Learned estimates of DFT results (not simulated directly).

compound, symmetry, theory, remark, result
BaSr2HgF8 (barium strontium mercury fluoride), "P-1, no. 2", ML-hybrid DFT (HSE06), -, ε_inf 2.28
Ba4AsPO, "Cmcm, no. 63", ML-hybrid DFT (HSE06), -, estimated bandgap 1.25 eV
(110) ordered Hf0.5Ti0.5N surface, "P4/mmm, no. 123", ML-RPBE, -, energy of oxygen adsorption with the revised Perdew–Burke–Ernzerhof (RPBE) functional -0.92 eV
Al (100)/MoO3 (100), -, ML-r2SCAN+rVV10, this method failed a lab check, work of separation (WoS) 2.20 J m-2
C20H16N2O2, P-1, ML-DFT (r2SCAN), -, ε∞ (r2SCAN) 3.27
bilayer NbNi2Te2, -, ML-r2SCAN+rVV10, this method failed a lab check, reversible work of separation per unit interface area 0.376 J m-2
Cd3SiS6, "Pnn2, no. 34", ML-r2SCAN+rVV10, -, shear modulus G 17.1 GPa
GdIrGe2 (gadolinium iridium germanide), "Immm, no. 71", ML-DFT (r2SCAN), -, K0 131 GPa